Estimates, from a fitted model

For each compound: ML-estimated heat of formation [eV/atom]; ML-estimated Debye temperature θ_D [K]; ML-estimated thermal conductivity [W/(cm K)]
ScFe5: -0.12 420 0.24
cubic LaRh (Pm3̄m): -0.70 180 0.36
SbOF₃: -2.1 300 0.026
thulium(III) bromide (TmBr₃): -2.2 140 0.013
Ba5CrO8 (P21/c): -2.8 270 0.012
KSbS₃: -0.66 190 0.012
AlAgIN: -0.61 210 0.014
PS₂: -0.31 210 0.042
cubic Sn₂Fe₁₁ (Pm3̄): 0.00 350 0.20
Pt2Ge: -0.39 240 0.67
Li₆AsClO₅: -2.1 520 0.028
As₁.₁Sb₀.₉Pt: -0.59 330 0.10
FeSi₃H₁₁Br₂O₁₂: -1.7 360 0.023
Ag₃Te₂: -0.10 140 0.014
Mg₂Al₁₁: -0.02 430 1.2
Zr₀.₉₃Se₁.₈₅S₀.₁₅: -1.5 220 0.044